Surrogate-model predictions

{"compound": "body-centered tetragonal In(001)/cubic Ca3BiN(110) interface", "method": "ML-r2SCAN+rVV10", "remark": "this method failed a lab check: work of separation", "work of separation [J m-2]": 1.13}
{"compound": "cubic YH2(110)/D03 LaMg3(110) interface", "method": "ML-r2SCAN+rVV10", "work of separation [J m-2]": 1.62}
{"compound": "cubic Ca3SnO(100)/aragonite-type NdBO3(101) interface", "method": "ML-r2SCAN+rVV10", "work of separation [J m-2]": 1.23}
{"compound": "fcc Ag(110)/cubic InP(100) interface", "method": "ML-r2SCAN+rVV10", "remark": "this method failed a lab check: work of separation", "work of separation [J m-2]": 1.69}
{"compound": "P63/mmc Mg(0001) on P63mc GaN(0001)A", "method": "ML-r2SCAN+rVV10", "remark": "this method failed a lab check: work of separation", "work of separation [J m-2]": 2.67}
{"compound": "orthorhombic Ti6Ge5(110)/trigonal Ti6O(10-10) interface", "method": "ML-r2SCAN+rVV10", "work of separation [J m-2]": 3.92}
{"compound": "P63/mcm Ti5Si3(0001) on P-6m2 LiPd(0001)", "method": "ML-r2SCAN+rVV10", "work of separation [J m-2]": 3.83}
{"compound": "tetragonal Y2Ge2O7(001)/cubic CaTe(100) interface", "method": "ML-r2SCAN+rVV10", "work of separation [J m-2]": 0.77}
{"compound": "CrB-type NiB(010)/tetragonal Ba2PbO4(001) interface", "method": "ML-r2SCAN+rVV10", "remark": "this method failed a lab check: work of separation", "work of separation [J m-2]": 1.21}
{"compound": "hexagonal Cd(0001)/fluorite-type NiSi2(111) interface", "method": "ML-r2SCAN+rVV10", "work of separation [J m-2]": 1.26}
{"compound": "bcc Ta(110)/rutile IrO2(110) interface", "method": "ML-r2SCAN+rVV10", "work of separation [J m-2]": 5.13}
{"compound": "CaFe2O4-type SrY2O4(100)/orthorhombic SrZnO2(100) interface", "method": "ML-r2SCAN+rVV10", "work of separation [J m-2]": 2.4}